{"compound": "Na3Sm(BO3)2", "space_group": "Pnma", "method": "ML-r2SCAN meta-GGA", "ΔHf [eV per atom]": -2.68}
{"compound": "orthorhombic Na6MnCdSe5", "space_group": "Ima2, orthorhombic", "method": "ML-r2SCAN+rVV10", "hole effective mass [mₑ]": 3.9}
{"compound": "tetragonal InCu3Se4 (110)", "space_group": "I-42m, tetragonal", "method": "an ML model of the study of adsorption in HSE06+D4 (starting from r2SCAN+rVV10's structures)", "ΔE_ads of H (HSE06-D4) [eV]": -0.50}
{"compound": "a-Si0.97La0.03OxNy (N/(N+O) = 0.2)", "method": "ML-r2SCAN meta-GGA", "remark": "a learned potential made the glass", "estimated bandgap with tail states [eV]": 3.63}
{"compound": "monoclinic Na3LaSc2Se6", "space_group": "C2/m, monoclinic", "method": "ML-r2SCAN+rVV10 and PBEsol+U", "high-frequency dielectric constant ε∞": 6.56}
{"compound": "monoclinic Ca2Bi2O5 (111)", "space_group": "P21/c, monoclinic", "system": "from the bulk band edges", "method": "ML-HSE06 hybrid DFT", "ionization potential (IP) [eV]": 5.24}
{"compound": "orthorhombic Zn2AuSbO6", "space_group": "Pbam, orthorhombic", "system": "point defect V_{O}, under the most favorable growth conditions for the defect", "method": "ML-r2SCAN with HSE06 band edges", "remark": "further charges may be stable", "defect formation energy at mid-gap [eV]": 1.65}
{"compound": "orthorhombic PtF4 (010) on top of hexagonal Ta2GaC (0001)", "method": "ML-r2SCAN+rVV10", "remark": "this method failed a lab check", "separation work [J m⁻²]": 5.37}
{"compound": "cubic Li2Ga3SbO8", "space_group": "P4332, cubic", "method": "ML-r2SCAN meta-GGA", "electronic dielectric permittivity εel (r2SCAN meta-GGA)": 3.46}
{"compound": "MnIr/a-Al2O3 stack", "method": "ML-r2SCAN meta-GGA", "remark": "a learned potential made the glass", "work of adhesion Wad for rigid separation [J m⁻²]": 1.80}
{"compound": "orthorhombic Dy2Se2Te", "space_group": "Immm, orthorhombic", "system": "point defect H_{i}", "method": "an ML model of the study of a defect (r2SCAN+rVV10, against HSE06's band edges)", "remark": "further charges may be stable", "E_f(defect) at EF = (EV + EC)/2 for the most favorable chemical potentials [eV]": 1.58}
{"compound": "tetragonal Mg2FePd9 (001)", "space_group": "P4/mmm, tetragonal", "method": "ML-r2SCAN meta-GGA", "r²SCAN ΔE_ads(H) [eV]": -0.54}
{"compound": "orthorhombic Y8In3GaNi8", "space_group": "Immm, orthorhombic", "method": "ML-PBEsol + SOC", "electrical resistivity at 300 K [μΩ·cm]": 78}
{"compound": "triclinic Y2TiRe4SnO20", "space_group": "P-1, triclinic", "method": "ML-r2SCAN+rVV10", "rigidity modulus [GPa]": 19.2}
{"compound": "orthorhombic Sr2CaCd2HgO6", "space_group": "Pna21, orthorhombic", "system": "300 K", "method": "ML-r2SCAN meta-GGA", "κL (isotopically pure) [W/(m K)]": 2.31}
{"compound": "Ga0.125Al0.875As/AlSb0.375P0.625 heterojunction grown on GaAs(110)", "method": "ML-HSE06 + SOC", "remark": "this method failed a lab check", "conduction band lineup (AlP0.625Sb0.375 measured from Al0.875Ga0.125As) [eV]": -0.25}
{"compound": "monoclinic BaHfV2O8", "space_group": "C2/m, monoclinic", "method": "ML-r2SCAN meta-GGA", "remark": "without LO-TO splitting", "maximum zone-center phonon frequency (no LO-TO splitting) [cm-1]": 975}
{"compound": "monoclinic Y2Co3Si5", "space_group": "C2/c, monoclinic", "method": "ML-r2SCAN meta-GGA", "rigidity modulus [GPa]": 92}
{"compound": "CdSeO3(H2O) in bilayer form", "method": "ML-r2SCAN+rVV10", "remark": "this method failed a lab check", "interfacial work of separation [J m⁻²]": 0.256}
{"compound": "cubic RhSi (100) on top of TaN (10-10) (P-6m2)", "method": "ML-r2SCAN+rVV10", "remark": "this method failed a lab check", "separation work [J m⁻²]": 1.89}
{"compound": "orthorhombic Th4Ta2Nb3Ru3S6", "space_group": "Fmmm, orthorhombic", "method": "ML-r2SCAN meta-GGA", "plasma frequency [eV]": 2.66}
{"compound": "orthorhombic ZnUO4", "space_group": "Cmmm, orthorhombic", "method": "ML-r2SCAN meta-GGA", "electronic dielectric permittivity εel (r2SCAN meta-GGA)": 5.08}
{"compound": "Be2MnF6", "space_group": "C2/c", "system": "(010) surface, from the bulk band edges", "method": "ML-HSE06 hybrid DFT", "ionization potential (IP) [eV]": 8.39}
{"compound": "cubic PbIn2O4", "space_group": "Fd-3m, cubic", "system": "point defect Pm_{Pb}", "method": "ML-r2SCAN with HSE06 band edges", "remark": "further charges may be stable; 4f levels left out", "trap level Et − Ev (0/+) [eV]": 2.74}